Surrogate-model predictions

* θ-aluminum oxide, Mn_i diffusion, singly positive: ML-predicted r²SCAN migration barrier 0.35 eV